Estimates, from a fitted model

Table. ML-estimated direct band gap [electron volts].
BaMg3Cd5Se9, 2.53
KSnP, 1.28
Si0.059P0.1389Ge0.7871Al0.015, 1.07
SnIn6Se10, 1.82
Rb2Hg2PtI8, 2.05
Hf0.84Ta0.5O1.5N0.16, 1.81
Sn0.8Ge0.2S, 1.37
K2NiN2, 1.69
LaSbBr6, 3.28
C2PtB13, 2.28
Ta0.18Hf0.82N0.5O1.5, 3.22
CsK2BiBr6 (C2/c), 3.57
GeS0.21Se0.79, 1.26
La7C9N19, 4.20
Sn0.93Sb0.07S2, 2.50
TlSeCl, 2.32
Eu3Tl2Sn2S8, 1.87
RbTe3Pd2, 0.83
Sn0.09Ge0.91Te, 0.33
NaNbGa2O6, 4.86
(CH3NH3)3Sb2I9, 2.23
Rb4Si5O12, 6.61
GeO, 3.17
RbSrAsSe4, 2.05